Estimated by a model fitted to DFT

Fd-3m Ge(110) on I-42d AgGaS2(101) | surrogate r²SCAN+rVV10 | work of separation: 1.07 J/m²
Fe3Al(110) grown on PtGeSe(010) | surrogate r²SCAN+rVV10 (remark: this method failed a lab check: work of separation) | work of separation: 2.07 J/m²
Pm-3m TbMg(110) on Ama2 Sr2SnS4(100) | surrogate r²SCAN+rVV10 (remark: this method failed a lab check: work of separation) | work of separation: 1.43 J/m²
Co2MnSi(111) grown on MoSe2(0001) | surrogate r²SCAN+rVV10 (remark: this method failed a lab check: work of separation) | work of separation: 1.27 J/m²
Ti(0001) grown on Cu2CdGeTe4(001) | surrogate r²SCAN+rVV10 (remark: this method failed a lab check: work of separation) | work of separation: 2.7 J/m²
Nb3S4(10-10) grown on Ca2V2O7(100) | surrogate r²SCAN+rVV10 (remark: this method failed a lab check: work of separation) | work of separation: 1.35 J/m²
CaBr2(100) grown on BaSiF6(11-20) | surrogate r²SCAN+rVV10 | work of separation: 0.39 J/m²
PbSe(111) grown on Bi2O2Se(101) | surrogate r²SCAN+rVV10 | work of separation: 0.37 J/m²
Zr(0001) on VN(110) (rock salt structure) | surrogate r²SCAN+rVV10 (remark: this method has passed no lab check, and failed one on pairs that react) | work of separation: 4.79 J/m²
WC(11-20) grown on cubic TaN(100) | surrogate r²SCAN+rVV10 | work of separation: 3.73 J/m²
SiS2(100) grown on BaAgSb(0001) | surrogate r²SCAN+rVV10 | work of separation: 0.31 J/m²
P-6m2 ZrTe(11-20) on I41md NbAs(101) | surrogate r²SCAN+rVV10 | work of separation: 1.84 J/m²
Fm-3m PbS(100) on Pmna PdP2O6(010) | surrogate r²SCAN+rVV10 | work of separation: 0.55 J/m²
NiAs(10-10) grown on KBr(100) | surrogate r²SCAN+rVV10 (remark: this method failed a lab check: work of separation) | work of separation: 0.24 J/m²
PbS(100) grown on SrIn2P2(0001) | surrogate r²SCAN+rVV10 | work of separation: 1.06 J/m²
MgAl2Se4(0001) grown on GaAs(100) | surrogate r²SCAN+rVV10 | work of separation: 0.22 J/m²
P-421c Pd4S(110) on Immm Na2PtO2(011) | surrogate r²SCAN+rVV10 (remark: this method failed a lab check: work of separation) | work of separation: 1.3 J/m²
Pm-3m NdZn(110) on P4132 Ta3Al2C(100) | surrogate r²SCAN+rVV10 | work of separation: 3.07 J/m²
Mo2N(001) grown on Ir(111) | surrogate r²SCAN+rVV10 | work of separation: 4.39 J/m²
F-43m Li2AgSb(100) on P212121 Rb2S5(001) | surrogate r²SCAN+rVV10 | work of separation: 0.83 J/m²
Cd(0001)/scheelite-type CaWO4(001) interface | surrogate r²SCAN+rVV10 (remark: this method failed a lab check: a work of adhesion's change between two substrates) | work of separation: 0.36 J/m²
P6/mmm HfB2(0001) on P63/mmc Co(0001) | surrogate r²SCAN+rVV10 | work of separation: 4.89 J/m²
Ni3Se2(10-11) grown on Ta2C(10-10) | surrogate r²SCAN+rVV10 | work of separation: 3.6 J/m²
Cr(100) grown on orthorhombic SrZrO3(010) | surrogate r²SCAN+rVV10 (remark: this method failed a lab check: work of separation) | work of separation: 1.92 J/m²